All values below are estimates from a machine-learned model of what the named method would give, not calculations or measurements. Some random noise has been added.

Modelling the Pd-Au pair (Pd_i–Au_i) in cubic O3Sc2 with surrogate HSE06 hybrid DFT, one finds that the Eb for neutral pair from neutral constituents (positive if bound) is 3.3 eV.
Applied to a pair made of a vacant O site and Nb substituting for Ti in rutile titanium dioxide (P42/mnm, tetragonal), surrogate HSE06 hybrid DFT gives the binding energy of the complex (isolated defects minus complex) for neutral pair from neutral constituents as -0.5 eV.
In surrogate HSE06 hybrid DFT, the binding energy Eb for neutral defects (positive if bound) associated with the Cu-Ti pair (Cu_{Ge}–Ti_{i}) in quartz-type GeO2 is about 6.42 eV.
In the case of the complex formed by substitutional S on the P site and substitutional Sb on the P site in gallium monophosphide, the complex binding energy (> 0 is attractive) for neutral pair from neutral constituents from surrogate HSE06 hybrid DFT is 0.3 eV.
The surrogate HSE06 hybrid DFT prediction for the pairing energy for neutral pair from neutral constituents (> 0 is attractive) of antimony on the oxygen site paired with tellurium on the oxygen site in rutile GeO2 (P4_2/mnm, no. 136) is 0.66 eV.
